Estimated by a model fitted to DFT

Calculations on the C_Cd-Na_Cd complex in zinc-blende CdTe with ML-HSE06 yield a complex binding energy for total charge -1 of 0.37 eV.

With ML-HSE06, we obtain for the N_O-Zn_Al pair in rhombohedral LaAlO3 (remark: shallow levels aren't counted) a ε(-1/-2) − E_V of 2.3 eV.

Calculations on the C_O substitutional defect next to one B atom in place of a host Ga atom in β-Ga2O3 with ML-predicted HSE06 yield a stabilization energy of the pair in B_Ga(0) + C_O(-1) → B_Ga–C_O(-1) of 0.24 eV.

Calculations on the Mn_Al-Ti_Al complex in wurtzite AlN with ML-HSE06 (remark: shallow levels aren't counted) yield a position of the +2/+1 level above the VBM of 0.74 eV.

Calculations on C on O's site next to interstitial Cr in bixbyite In2O3 with ML-predicted HSE06 (remark: shallow levels aren't counted) yield a depth of the +4/+2 level below the CBM of 0.77 eV.

Calculations on a complex of carbon on the oxygen site and strontium on the hafnium site in HfZrO4 [Pc] (an ordered alloy) with ML-HSE06 (remark: shallow levels aren't counted) yield a 0/-1 level relative to the VBM of 3.44 eV.

With ML-HSE06, we obtain for a complex of carbon replacing a boron atom and nickel replacing a boron atom in bulk hexagonal BN a binding energy evaluated at the conduction band's bottom of 1.15 eV.

With ML-estimated HSE06, we obtain for a nearest-neighbor pair of a Sc atom occupying a Si site and As in place of one C atom in 4H-SiC a binding energy when E_F lies at the conduction band's bottom of 0.57 eV.

Calculations on the Na_In-Sn_In pair in cubic InP [F-43m] with ML-HSE06 (remark: shallow levels aren't counted) yield a 0/-1 level, VBM-referenced of 0.15 eV.

Calculations on the Cl_O-Ni_i pair in hafnon, HfSiO4 with ML-estimated HSE06 yield a binding energy (positive if they attract) (Cl_O(+1) + Ni_i(+1) → Cl_O–Ni_i(+2)) of -0.17 eV.

Calculations on interstitial Li and Sn at a site normally held by Ga side by side in zinc-blende GaSb with ML-HSE06 (remark: shallow levels aren't counted) yield a depth of the +2/0 level below the CBM of 0.13 eV.

Calculations on substitutional Sn on the Zr sublattice paired with Te on the O site in baddeleyite (ZrO2) with surrogate HSE06 (remark: shallow levels aren't counted) yield a ε(+6/+4) referenced to the valence band edge of 0.59 eV.

Calculations on a vacancy on the Ge sublattice in the first coordination shell of O occupying one Ge site in zinc-blende SiGe [F-43m] (an ordered alloy) with ML-HSE06 (remark: shallow levels aren't counted) yield a position of the +1/0 level above the VBM of 0.2 eV.

With estimated HSE06, we obtain for C on the O site next to Nb substituting for La in hexagonal La2O3 an energy released by the reaction C_O(-2) + Nb_La(+1) → C_O–Nb_La(-1) of 1.55 eV.

Calculations on Li at a site normally held by Ga in the first coordination shell of a single Hf atom replacing In in crystalline InGaZnO4, with Ga and Zn ordered in rows with ML-HSE06 (remark: shallow levels aren't counted) yield a 0/-1 level relative to the VBM of 0.82 eV.

Calculations on the Cl_i-F_i complex in bulk 2H-MoS2 with surrogate HSE06 (remark: shallow levels aren't counted) yield a charge transition level (0/-1) below the conduction band minimum of 0.18 eV.